Estimated by a model fitted to DFT

{"compound": "tetragonal Ti₅Se₄ (100) on a tetragonal Ta₂Se (001) substrate", "method": "ML-predicted r2SCAN+rVV10", "separation work [J/m²]": 0.46}
{"compound": "cubic LaZn (110) on a cubic Pb (111) substrate", "method": "ML-predicted r2SCAN+rVV10", "separation work [J/m²]": 1.49}
{"compound": "tetragonal Ta₅Ge₃ (110) on a hexagonal Pd₂Si (11-21) substrate", "method": "ML-predicted r2SCAN+rVV10", "separation work [J/m²]": 3.58}
{"compound": "Pm-3m YB6(110) on Cmcm Pd3Te2(010)", "method": "ML-predicted r2SCAN+rVV10", "separation work [J/m²]": 2.46}
{"compound": "trigonal Co₂AlSi₂ (01-11) on an orthorhombic Sb₂S₃ (100) substrate", "method": "ML-predicted r2SCAN+rVV10", "remark": "this method failed a lab check: work of separation", "separation work [J/m²]": 1.2}
{"compound": "monoclinic Pt₃Si (110) on a cubic Co₂FeAl (100) substrate", "method": "ML-predicted r2SCAN+rVV10", "separation work [J/m²]": 3.98}
{"compound": "cubic LaMg (110) on a cubic Ta (110) substrate", "method": "ML-predicted r2SCAN+rVV10", "separation work [J/m²]": 2.61}
{"compound": "cubic NdS (100) on a cubic KMgF₃ (110) substrate", "method": "ML-predicted r2SCAN+rVV10", "remark": "this method failed a lab check: work of separation", "separation work [J/m²]": 0.85}
{"compound": "cubic Pb (100) on a cubic KI (100) substrate", "method": "ML-predicted r2SCAN+rVV10", "remark": "this method failed a lab check: work of separation", "separation work [J/m²]": 0.27}
{"compound": "Fd-3m MgCu2(111) on F-43m InP(110)", "method": "ML-predicted r2SCAN+rVV10", "remark": "this method failed a lab check: work of separation", "separation work [J/m²]": 1.76}
{"compound": "tetragonal Hf₂Si (211) on a monoclinic MoTe₂ (001) substrate", "method": "ML-predicted r2SCAN+rVV10", "separation work [J/m²]": 1.28}
{"compound": "Pm-3m NdB6(111) on Pm-3m HoHg(111)", "method": "ML-predicted r2SCAN+rVV10", "separation work [J/m²]": 2.03}